Output of a DFT surrogate for real and hypothetical materials (not calculations)

With ML-DFT-r2SCAN, we obtain for the NbPtSi/ZnS(001) interface an energy per unit interface area of 1.3 J/m2.
With ML-DFT-r2SCAN, we obtain for the Mg2Er/AlN(10-10) interface an energy per unit interface area of 1.1 J/m2.